Estimated by a model fitted to DFT

When a nearest-neighbor pair of interstitial fluorine and strontium substituting for zinc in InGaZnO4 (P2/m) (an ordered alloy) is calculated with ML-HSE06, the neutral complex dissociation energy is 0.67 eV.